Compound  Method  Remark  Result
83.7SiO2–10.5Al2O3–5.8Y2O3 glass (mol%)  ML-HSE06  a learned potential made the glass  estimated band gap including tail states 5.93 eV
Si7Ga19Te74 glass  ML-r2SCAN+D3  a learned potential made the glass  estimated Eg (without band tails) 1.02 eV
As24Ga8Ge11Se57 glass  ML-r2SCAN+D3  a learned potential made the glass  estimated Eg (without band tails) 1.67 eV
53.5SiO2–39.6TiO2–7Y2O3 glass (mol%)  ML-r2SCAN  a learned potential made the glass  estimated band gap including tail states 3.23 eV
63SiO2–17.8Sc2O3–11.6Al2O3–7.5La2O3 glass (mol%)  ML-HSE06  a learned potential made the glass  estimated band gap including tail states 5.65 eV
amorphous Y64Sb36 oxynitride with 33% N  ML-HSE06  a learned potential made the glass  estimated band gap including tail states 3.11 eV
Si25Te64Se11 glass  ML-r2SCAN+D3  a learned potential made the glass  estimated Eg (without band tails) 1.29 eV
Ge41As9Te44S6 glass  ML-HSE06  a learned potential made the glass  estimated Eg (without band tails) 1.31 eV